At the ML-DFT-r2SCAN level, the Li impurity in Ag at T = 600 K shows a ΔG_seg (bulk → GB) of -0.1 eV. According to ML-DFT-r2SCAN, the Sb impurity in Ag at T = 900 K has a ΔG_seg (bulk → GB) of -0.1 eV. According to ML-DFT-r2SCAN, the N impurity in Pt at T = 500 K has a ΔG_seg (bulk → GB) of -0.4 eV. According to ML-DFT-r2SCAN, the Re impurity in W at T = 750 K has a ΔG_seg (bulk → GB) of -0.5 eV. At the ML-DFT-r2SCAN level, the H impurity in Ag at T = 600 K shows a ΔG_seg (bulk → GB) of 0.0 eV. At the ML-DFT-r2SCAN level, the Fe impurity in Ag at T = 600 K shows a ΔG_seg (bulk → GB) of -0.1 eV. At the ML-DFT-r2SCAN level, the I impurity in Ag at T = 400 K shows a ΔG_seg (bulk → GB) of -0.7 eV. At the ML-DFT-r2SCAN level, the Tl impurity in Mo at T = 550 K shows a ΔG_seg (bulk → GB) of -1.4 eV. At the ML-DFT-r2SCAN level, the Bi impurity in Cu at T = 450 K shows a ΔG_seg (bulk → GB) of -1.0 eV. At the ML-DFT-r2SCAN level, Te in Cu at 850 K shows a ΔG_seg (bulk → GB) of -0.9 eV. According to ML-DFT-r2SCAN, the O impurity in Pt at T = 450 K has a ΔG_seg (bulk → GB) of -0.6 eV. At the ML-DFT-r2SCAN level, the Ti impurity in Ru at T = 550 K shows a ΔG_seg (bulk → GB) of -0.3 eV. At the ML-DFT-r2SCAN level, H in Ru at 500 K shows a ΔG_seg (bulk → GB) of -0.5 eV. At the ML-DFT-r2SCAN level, P in Ni at 750 K shows a ΔG_seg (bulk → GB) of -1.0 eV. At the ML-DFT-r2SCAN level, the Se impurity in Al at T = 650 K shows a ΔG_seg (bulk → GB) of -0.9 eV. At the ML-DFT-r2SCAN level, Ti in Cu at 500 K shows a ΔG_seg (bulk → GB) of -0.5 eV.